Surrogate-model predictions

1. Ta4N5(100) (I4/m)/Ti5Al2C3(0001) (R-3m) interface: surrogate r2SCAN+rVV10 work per unit area to separate the interface into two free surfaces 4.26 J m⁻²